Estimates for ideal, clean interfaces

half-Heusler VFeSb(110) on a tetragonal CuAlSe2(101) substrate by ML-estimated r2SCAN+rVV10 -> W_sep 1.3 J/m2
P4/nmm Ta2Se(001) on P-31m Ta2N(10-10) by ML-estimated r2SCAN+rVV10 -> W_sep 1.5 J/m2
P-31m Ta2N(10-10) on Fd-3m LaRu2(111) by ML-estimated r2SCAN+rVV10 -> W_sep 3.6 J/m2
tetragonal TiAl(110) on a CsCl-type SmRh(100) substrate by ML-estimated r2SCAN+rVV10 -> W_sep 4.1 J/m2
Fm-3m YP(100) on I4/mmm PbF4(001) by ML-estimated r2SCAN+rVV10 (remark: this method failed a lab check: work of separation) -> W_sep 3 J/m2
P6/mmm BaAg5(0001) on P-6m2 GaSe(0001) by ML-estimated r2SCAN+rVV10 (remark: this method failed a lab check: work of separation) -> W_sep 0.6 J/m2
cubic TaN(100) on a cubic HfPdSn(100) substrate by ML-estimated r2SCAN+rVV10 (remark: this method failed a lab check: work of separation) -> W_sep 2.1 J/m2
body-centered tetragonal In(001) on a half-Heusler YNiSb(100) substrate by ML-estimated r2SCAN+rVV10 (remark: this method failed a lab check: work of separation) -> W_sep 1.7 J/m2
hexagonal Pt2Si3(10-10) on a trigonal Ag2F(01-11) substrate by ML-estimated r2SCAN+rVV10 -> W_sep 1.9 J/m2
fcc Pd(100) on an orthorhombic Ti6Ge5(011) substrate by ML-estimated r2SCAN+rVV10 -> W_sep 4.5 J/m2
Pnma ScAlO3(001) on R-3 MgPdF6(01-12) by ML-estimated r2SCAN+rVV10 -> W_sep 1.5 J/m2
cubic YH2(111) on a cubic GaSb(100) substrate by ML-estimated r2SCAN+rVV10 (remark: this method failed a lab check: work of separation) -> W_sep 1.3 J/m2
P63/mmc Ta3AlC2(0001) on P6/mmm AlB2(0001) by ML-estimated r2SCAN+rVV10 -> W_sep 6.7 J/m2
monoclinic Ag2SiS3(10-1) on an orthorhombic Pb3O4(110) substrate by ML-estimated r2SCAN+rVV10 -> W_sep 0.4 J/m2
rhombohedral Bi(01-12) on a tetragonal PdS(110) substrate by ML-estimated r2SCAN+rVV10 (remark: this method failed a lab check: work of separation) -> W_sep 1 J/m2
La(111)/TiSi2(010) (C54 structure) stack by ML-estimated r2SCAN+rVV10 (remark: this method has passed no lab check, and failed one on pairs that react) -> W_sep 2.8 J/m2
cubic RbCaF3(110) on a SiC(110) [F-43m] substrate by ML-estimated r2SCAN+rVV10 -> W_sep 1.7 J/m2
TaN(11-20) [P-62m] on a cubic SrZrO3(100) substrate by ML-estimated r2SCAN+rVV10 (remark: this method failed a lab check: work of separation) -> W_sep 1.7 J/m2
I4/mmm In(101) on P42/mbc SeO2(100) by ML-estimated r2SCAN+rVV10 (remark: this method failed a lab check: work of separation) -> W_sep 0.5 J/m2
bcc Nb(100) on a tetragonal TaTe4(100) substrate by ML-estimated r2SCAN+rVV10 -> W_sep 2.8 J/m2
bcc W(110) on a rhombohedral RbHoSe2(0001) substrate by ML-estimated r2SCAN+rVV10 (remark: this method failed a lab check: work of separation) -> W_sep 0.3 J/m2
cubic TbNiSb(100) on a PbFCl-type NdSF(001) substrate by ML-estimated r2SCAN+rVV10 -> W_sep 1.4 J/m2
tetragonal ZnCN2(100) on an orthorhombic Bi2GeO5(110) substrate by ML-estimated r2SCAN+rVV10 -> W_sep 1.1 J/m2
Fe(110)/LaOBr(001) (matlockite type) stack by ML-estimated r2SCAN+rVV10 (remark: this method failed a lab check: a work of adhesion's change between two substrates) -> W_sep 0.6 J/m2